Machine-learning estimates, not calculations

Compound	Symmetry	Case	Method	Migration barrier [eV]
tetragonal ZrO2	P4_2/nmc	silver diffusing interstitially, net charge 0	ML-estimated DFT-HSE06	1.31
4H-SiC	P6_3mc	manganese diffusing interstitially, singly positive	ML-estimated DFT-r2SCAN	3.29
rock salt TiN	Fm-3m	V_N-mediated Ru_N diffusion	estimated DFT-r2SCAN	3.79
ordered zinc blende Si0.5Ge0.5	F-43m	chromium diffusing interstitially, triply positive	ML-estimated DFT-HSE06	1.32
β-Si3N4	P6_3/m	cadmium diffusing interstitially, doubly positive	estimated DFT-HSE06	0.1
α-quartz GeO2	P3_121	palladium diffusing interstitially, singly positive	estimated DFT-r2SCAN	0.47
AlN	P63mc	Mn migration by the interstitial mechanism, wurtzite, charge +1	estimated DFT-r2SCAN	2.65
θ-Al2O3	C2/m	antimony diffusing interstitially, net charge 0	surrogate DFT-r2SCAN	0.29
zinc blende InP	F-43m	manganese diffusing interstitially, singly positive	surrogate DFT-r2SCAN	0.68
TiSi2	Fddd	Au migration by the vacancy mechanism, C54, on Ti's site, paired with a vacancy of Ti	estimated DFT-r2SCAN	4.63
β-Ga2O3	C2/m	aluminum diffusing interstitially, singly positive	ML-estimated DFT-r2SCAN	1.33
ordered zinc blende In0.5Ga0.5As	P-4m2	scandium diffusing interstitially, triply positive	ML-estimated DFT-r2SCAN	1.25
bixbyite Y2O3	Ia-3	germanium diffusing interstitially, doubly negative	ML-predicted DFT-HSE06	1.36
α-quartz SiO2	P3_221	sulfur diffusing interstitially, doubly positive	ML-DFT-r2SCAN	0.95
zircon-type HfSiO4	I4_1/amd	zinc diffusing interstitially, singly positive	estimated DFT-r2SCAN	0.18
zinc blende BAs	F-43m	V_B-mediated Zr_B diffusion, singly positive	ML-predicted DFT-r2SCAN	3.86
orthorhombic Si2N2O	Cmc2_1	carbon diffusing interstitially, doubly positive	ML-DFT-r2SCAN	1.42
rock salt MgO	Fm-3m	V_Mg-mediated Mn_Mg diffusion, singly negative	ML-predicted DFT-HSE06	2.34
polar orthorhombic HfO2	Pca2_1	palladium diffusing interstitially, net charge 0	surrogate DFT-HSE06	1.21
MoS2	P63/mmc	F migration by the interstitial mechanism, bulk 2H, charge +1	surrogate DFT-HSE06	1.73
zinc blende ZnS	F-43m	fluorine diffusing interstitially, singly positive	surrogate DFT-r2SCAN	1.31
cuprite Cu2O	Pn-3m	platinum diffusing interstitially, doubly positive	ML-predicted DFT-HSE06	1.06